ML estimates

crystalline Nb3V/amorphous ZrO2 by ML-r2SCAN (remark: a learned potential made the glass) -> W_sep (unrelaxed) 3.51 J/m²
TaPb/amorphous SiO2 by ML-r2SCAN (remark: a learned potential made the glass) -> W_sep (unrelaxed) 0.07 J/m²
OsTa/amorphous ZrO2, interfacial oxygen 7 nm⁻² by ML-r2SCAN (remark: a learned potential made the glass) -> W_sep (unrelaxed) 3.05 J/m²
largely disordered Ni3Pt/amorphous HfO2 by ML-r2SCAN (remark: a learned potential made the glass) -> W_sep (unrelaxed) 1.78 J/m²